Surrogate-model predictions

Crystal; Space group; System; Functional; Remark; Result
antiferrodistortive SrTiO₃; -; Sb substituting for Ti neighboring Y substituting for Ti; ML-HSE06; -; binding energy Eb for Sb_Ti⁺¹ + Y_Ti⁻¹ ⇌ (Sb_Ti–Y_Ti)⁰ (energy cost of separating the pair) -0.12 eV
hafnium oxide (HfO₂); Pca2₁; Lu substituting for Hf neighboring Si substituting for Hf; ML-estimated HSE06; -; binding energy Eb for Lu_Hf⁻¹ + Si_Hf⁰ ⇌ (Lu_Hf–Si_Hf)⁻¹ (energy cost of separating the pair) 0.28 eV
wurtzite ZnO; P6₃mc; Y substituting for Zn neighboring interstitial Be; ML-HSE06; -; binding energy Eb for EF at midgap (energy cost of separating the pair) -0.98 eV
ZrO2; P42/nmc; Cd migration by the vacancy mechanism, tetragonal, on Zr's site, paired with a vacancy of Zr, charge -6; ML-estimated HSE06; -; migration barrier 2.66 eV
c-BN; -; Fe substituting for B neighboring Nb substituting for B; ML-HSE06; -; binding energy Eb for Fe_B⁰ + Nb_B⁺² ⇌ (Fe_B–Nb_B)⁺² (energy cost of separating the pair) 0.52 eV
α-quartz SiO₂; -; Mg substituting for Si neighboring a vacancy on the Si sublattice; ML-estimated HSE06; -; binding energy Eb for Mg_Si⁺¹ + V_Si⁰ ⇌ (Mg_Si–V_Si)⁺¹ (energy cost of separating the pair) 3.46 eV
wurtzite GaN; P6₃mc; interstitial Be neighboring interstitial Be; estimated HSE06; shallow levels aren't counted; (+1/+2) charge transition level above the VBM 3.04 eV
diamond-cubic Ge; -; Hf substitutional neighboring a Zn substitutional; estimated HSE06; -; binding energy Eb for Hf_Ge⁰ + Zn_Ge⁻² ⇌ (Hf_Ge–Zn_Ge)⁻² (energy cost of separating the pair) 0.05 eV
bixbyite In₂O₃; Ia3̄; Ga substituting for O neighboring Zn substituting for In; ML-estimated HSE06; -; binding energy Eb for Ga_O⁺¹ + Zn_In⁻¹ ⇌ (Ga_O–Zn_In)⁰ (energy cost of separating the pair) 1.51 eV
SiC; F-43m; Bi migration by the interstitial mechanism, 3C, charge +1; estimated r2SCAN; -; migration barrier 2.07 eV
MgO; Fm-3m; Cl on O's site next to interstitial Mg; ML-HSE06; -; binding energy Eb for EF at midgap (energy cost of separating the pair) -0.87 eV
wurtzite AlN; P63mc; P on N's site next to interstitial Ni; ML-predicted HSE06; shallow levels aren't counted; (-1/0) charge transition level above the VBM 5.46 eV
c-Si; -; Bi substitutional neighboring interstitial Cl; ML-estimated HSE06; -; binding energy Eb for Bi_Si⁺¹ + Clᵢ⁺¹ ⇌ (Bi_Si–Clᵢ)⁺² (energy cost of separating the pair) -0.37 eV
rocksalt TiN; Fm3̄m; N-vacancy-assisted migration of N-site Ni; ML-r2SCAN; -; migration barrier 3.37 eV
zincblende ZnTe; F4̄3m; P interstitial migration, neutral; ML-HSE06; -; migration barrier 0.6 eV
zircon-type ZrSiO₄; I4₁/amd; C interstitial migration, neutral; estimated HSE06; -; migration barrier 1.89 eV